Values estimated by a neural network for materials that may not exist

When Mg$_{14}$P$_{6}$Ir$_{4}$Se$_{3}$S$_{8}$ (P2$_{1}$/c) is calculated with ML-r²SCAN+rVV10, the upper limit of the phonon spectrum is 462 cm^-1.
We ran ML-r2SCAN on C$_{17}$H$_{10}$N$_{2}$O$_{4}$ (P$\bar{1}$) and found that its upper limit of the phonon spectrum is 3253 cm^-1.
We ran ML-r2SCAN on Pb$_{6}$Ir$_{3}$ScBaF$_{29}$ (P6$_{3}$22) and found that its upper limit of the phonon spectrum is 603 cm^-1.
When Hg₂S₂SeSr₂Te (C2/c) is calculated with ML-r2SCAN, the upper limit of the phonon spectrum is 317 cm^-1.
When MgGeAsP (Cc) is calculated with ML-r²SCAN+rVV10, the upper limit of the phonon spectrum is 398 cm^-1.
When AgHg2FeS4 (Pmn21) is calculated with ML-r2SCAN, the upper limit of the phonon spectrum is 365 cm^-1.
We ran ML-r²SCAN+U on TaBa$_{2}$TlO$_{6}$ (I4/m) and found that its upper limit of the phonon spectrum is 791 cm^-1.
When CuAl(SO4)2 (C2/m) is calculated with ML-r2SCAN, the upper limit of the phonon spectrum is 1315 cm^-1.
We ran ML-r2SCAN on SnCaSrSiO$_{4}$I$_{2}$ (P$\bar{1}$) and found that its upper limit of the phonon spectrum is 1023 cm^-1.
We ran ML-r²SCAN+U on GeMn$_{2}$F$_{6}$ (P$\bar{3}$1m) and found that its upper limit of the phonon spectrum is 467 cm^-1.
When ZrCa$_{4}$N$_{4}$ (P2$_{1}$/c) is calculated with ML-r2SCAN, the upper limit of the phonon spectrum is 690 cm^-1.
When Al$_{2}$ZnSiN$_{4}$ (I$\bar{4}$2m) is calculated with ML-r2SCAN, the upper limit of the phonon spectrum is 956 cm^-1.
When MgLa$_{2}$Ba$_{2}$Te$_{2}$O$_{12}$ (R$\bar{3}$) is calculated with ML-r²SCAN+U, the upper limit of the phonon spectrum is 744 cm^-1.
We ran ML-r²SCAN+rVV10 on YLiS$_{2}$ (C2/m) and found that its upper limit of the phonon spectrum is 385 cm^-1.
When InGaCaSe$_{4}$ (P4/nbm) is calculated with ML-r²SCAN+rVV10, the upper limit of the phonon spectrum is 288 cm^-1.
When Sn$_{5}$O$_{25}$As$_{6}$ (R$\bar{3}$) is calculated with ML-r2SCAN, the upper limit of the phonon spectrum is 1009 cm^-1.
When Mg4Se3S (R3m) is calculated with ML-r²SCAN+rVV10, the upper limit of the phonon spectrum is 387 cm^-1.
We ran ML-r²SCAN+rVV10 on Fr$_{2}$MnSeS$_{3}$ (P1) and found that its upper limit of the phonon spectrum is 450 cm^-1.
When Ca2NbVO6 (P21/c) is calculated with ML-r²SCAN+U, the upper limit of the phonon spectrum is 788 cm^-1.
When Ca2ZnAs2 (Ibam) is calculated with ML-r²SCAN+rVV10, the upper limit of the phonon spectrum is 260 cm^-1.
When Cs₂Te₂Zn (Ibam) is calculated with ML-r²SCAN+rVV10, the upper limit of the phonon spectrum is 180 cm^-1.
When Zn$_{3}$Si$_{6}$O$_{9}$N$_{4}$ (P3) is calculated with ML-r2SCAN, the upper limit of the phonon spectrum is 1190 cm^-1.
When bismuth(I) iodide (C2/m) is calculated with ML-r²SCAN+rVV10, the upper limit of the phonon spectrum is 139 cm^-1.
When Co7Sb2O12 (C2) is calculated with ML-r²SCAN+U, the upper limit of the phonon spectrum is 688 cm^-1.